Estimates for ideal, clean interfaces

| Formula | Functional | Remark | Result |
|---|---|---|---|
| LaInO$_{3}$(010) (orthorhombic perovskite structure) covered by Os(0001) | ML-estimated r2SCAN+rVV10 | this method failed a lab check: a work of adhesion's change between two substrates | ideal work of separation (W$_{sep}$) 2.4 J/m^2 |
| TiSb$_{2}$(112)/HfIr$_{3}$(111) interface | ML-estimated r2SCAN+rVV10 | - | separation work 3.5 J/m^2 |
| TaS$_{3}$(10-1)/Ni(111) interface | ML-estimated r2SCAN+rVV10 | - | separation work 1.6 J/m^2 |
| Fm-3m Co2MnSi(110) on Pnma YF3(010) | ML-estimated r2SCAN+rVV10 | this method failed a lab check: work of separation | separation work 0.4 J/m^2 |
| ZrTe$_{2}$(0001)/NbAu$_{2}$(11-20) interface | ML-estimated r2SCAN+rVV10 | - | separation work 1.2 J/m^2 |
| Cu$_{2}$CdGeSe$_{4}$(001)/ThOTe(001) interface | ML-estimated r2SCAN+rVV10 | - | separation work 0.5 J/m^2 |
| Fe$_{4}$N(100)/Cu$_{2}$ZnGeTe$_{4}$(001) interface | ML-estimated r2SCAN+rVV10 | this method failed a lab check: work of separation | separation work 2.4 J/m^2 |
| Y$_{3}$Ge$_{4}$(001)/Ta(100) interface | ML-estimated r2SCAN+rVV10 | - | separation work 3.2 J/m^2 |
| R-3m Ti5Al2C3(0001) on Pm-3m TbMg(110) | ML-estimated r2SCAN+rVV10 | - | separation work 2.7 J/m^2 |
| Ni$_{3}$Si(110)/BaO$_{2}$(001) interface | ML-estimated r2SCAN+rVV10 | this method failed a lab check: work of separation | separation work 2.4 J/m^2 |
| Ta$_{4}$AlC$_{3}$(0001)/NbSi$_{2}$(10-10) interface | ML-estimated r2SCAN+rVV10 | - | separation work 4.1 J/m^2 |
| Cu$_{2}$GeTe$_{3}$(121)/AlB2-type YSi$_{2}$(10-11) interface | ML-estimated r2SCAN+rVV10 | - | separation work 1 J/m^2 |
| Cmcm NiB(110) on Pm-3m Ni3Si(110) | ML-estimated r2SCAN+rVV10 | - | separation work 5 J/m^2 |
| ThTe(110)/Nb$_{3}$Sn(110) interface | ML-estimated r2SCAN+rVV10 | - | separation work 2.7 J/m^2 |
| ScB$_{12}$(100)/HfSiS(001) interface | ML-estimated r2SCAN+rVV10 | - | separation work 1.2 J/m^2 |
| P63/mmc Hf(10-10) on I4/mmm Gd2BiO2(101) | ML-estimated r2SCAN+rVV10 | - | separation work 2.7 J/m^2 |
| P63/mmc Be(0001) on Pm-3m LaCd(111) | ML-estimated r2SCAN+rVV10 | - | separation work 2.3 J/m^2 |
| Fm-3m YH2(111) on P-3m1 MgO2H2(0001) | ML-estimated r2SCAN+rVV10 | this method failed a lab check: work of separation | separation work 0.4 J/m^2 |
| BaAg$_{5}$(11-21)/ZnO(10-10) interface | ML-estimated r2SCAN+rVV10 | this method failed a lab check: work of separation | separation work 1.4 J/m^2 |
| Nb$_{3}$B$_{4}$(001)/BaF$_{2}$(111) interface | ML-estimated r2SCAN+rVV10 | this method failed a lab check: work of separation | separation work 0.8 J/m^2 |
| Pm-3m LaZn(100) on Pm-3m LaPb3(100) | ML-estimated r2SCAN+rVV10 | - | separation work 1.9 J/m^2 |
| Nb$_{5}$Se$_{4}$(110)/ZrRu(110) interface | ML-estimated r2SCAN+rVV10 | - | separation work 2.3 J/m^2 |
| Ca$_{3}$SiO(100)/Cu$_{3}$VS$_{4}$(110) interface | ML-estimated r2SCAN+rVV10 | - | separation work 1.7 J/m^2 |
| CrB$_{4}$(101)/TmTl(110) interface | ML-estimated r2SCAN+rVV10 | - | separation work 2.8 J/m^2 |